film of Pd(111) on ScB₂(101̄1)
functional: ML-r2SCAN+rVV10
remark: this method failed a lab check
work of separation: 4.13 J/m²